Surrogate-model predictions

According to surrogate r2SCAN+rVV10, CoSn$_2$(110)/Au(100) has an interface separation energy of 2.03 J m⁻².

According to surrogate r2SCAN+rVV10, PtCoO$_2$(0001)/Co$_2$B(101) has an interface separation energy of 5.53 J m⁻².

At the surrogate r2SCAN+rVV10 level, P63/mmc Mg(0001) on Pnma GdGaO3(110) (remark: this method failed a lab check: work of separation) shows an interface separation energy of 1.19 J m⁻².

At the surrogate r2SCAN+rVV10 level, ZrTe$_3$(001)/RbErS$_2$(10$\bar{1}$4) (remark: this method failed a lab check: work of separation) shows an interface separation energy of 0.37 J m⁻².

At the surrogate r2SCAN+rVV10 level, TiC(100)/BaS(100) (remark: this method failed a lab check: work of separation) shows an interface separation energy of 0.71 J m⁻².

According to surrogate r2SCAN+rVV10, I4/mmm In(110) on P3121 GeO2(10-11) (remark: this method failed a lab check: work of separation) has an interface separation energy of 1.54 J m⁻².

According to surrogate r2SCAN+rVV10, Pnma PbBr2(001) on P-3m1 PtS2(0001) has an interface separation energy of 0.24 J m⁻².

At the surrogate r2SCAN+rVV10 level, Na(111)/Zr$_2$Ni(110) shows an interface separation energy of 1.21 J m⁻².

According to surrogate r2SCAN+rVV10, Pm-3m ThRh3(111) on Cmcm ZrSi(001) has an interface separation energy of 3.74 J m⁻².

According to surrogate r2SCAN+rVV10, Pna21 CdP2(100) on P2/c Lu2WO6(101) has an interface separation energy of 0.82 J m⁻².

At the surrogate r2SCAN+rVV10 level, Ir(110)/YCuS$_2$(001) (remark: this method failed a lab check: work of separation) shows an interface separation energy of 1.63 J m⁻².

At the surrogate r2SCAN+rVV10 level, MgAg(111)/hexagonal NbN(10$\bar{1}$0) shows an interface separation energy of 1.75 J m⁻².

At the surrogate r2SCAN+rVV10 level, Mn$_2$Au(001)/CuTe(001) shows an interface separation energy of 1.4 J m⁻².

At the surrogate r2SCAN+rVV10 level, V$_6$Si$_5$(011)/W$_2$B(101) shows an interface separation energy of 4.72 J m⁻².

At the surrogate r2SCAN+rVV10 level, InGaP$_2$(100) [zincblende (110)]/InGaSb$_2$(100) [zincblende (110)] shows an interface separation energy of 0.69 J m⁻².

According to surrogate r2SCAN+rVV10, Ta$_2$AlC(0001)/ZnSe(110) (remark: this method failed a lab check: work of separation) has an interface separation energy of 2.42 J m⁻².